Approximate values from a learned model for possibly hypothetical materials:

Ag3 Mg4 Pd2 (P-3m1, trigonal)
functional: ML-r²SCAN
remark: probably metallic, and in good metals electrons carry most of the heat
κ_L,min: 0.676 W/(m·K)

Al1 Au6 Hf1 (C2/m, monoclinic)
functional: ML-r²SCAN
atomization energy per atom with SOC: 4.27 eV/atom